Estimated by a model fitted to DFT

* baddeleyite-type hafnium oxide, silver dopant on a hafnium site complexed with a strontium dopant on a hafnium site: ML-predicted DFT-HSE06 binding energy (positive if they attract) (Ag_Hf(-2) + Sr_Hf(-2) → Ag_Hf–Sr_Hf(-4)) -0.27 eV
* HZO (Pc), oxygen vacancy complexed with interstitial manganese, long-range-ordered alloy: surrogate DFT-HSE06 binding energy (positive if they attract) (v_O(+2) + Mn_i(+5) → v_O–Mn_i(+7)) -0.6 eV